Surrogate-model predictions

compound  case  theory  remark  transition level for +2/0 relative to the VBM [eV]
wurtzite BeO  Cl_i interstitial paired with a hydrogen interstitial  ML-HSE06  shallow levels aren't counted  4